Surrogate-model predictions

At the ML-DFT-r2SCAN level, tetragonal Sn2Ru2LaBa (No. 99) shows a reflectivity for light of wavelength 450 nm of 43 %.
At the ML-DFT-r2SCAN level, trigonal GaAlTi3Ta3C (No. 164) shows a reflectivity for light of wavelength 450 nm of 51 %.
At the ML-DFT-r2SCAN level, tetragonal Ti4Pt3Ba2Ge (No. 115) shows a reflectivity for light of wavelength 450 nm of 44 %.
At the ML-DFT-r2SCAN level, Ni2RuP (P4/mmm) shows a reflectivity for light of wavelength 450 nm of 58 %.
At the ML-DFT-r2SCAN level, tetragonal Sn2RuMgBa (No. 119) shows a reflectivity for light of wavelength 450 nm of 44 %.
According to ML-DFT-r2SCAN, orthorhombic PdNiCa (No. 74) has a reflectivity for light of wavelength 450 nm of 51 %.
At the ML-DFT-r2SCAN level, orthorhombic HgY5Ca3Fr8S (No. 36) shows a reflectivity for light of wavelength 450 nm of 42 %.
According to ML-r²SCAN+rVV10, orthorhombic ZnEu2As2 (No. 36) has a reflectivity for light of wavelength 450 nm of 38 %.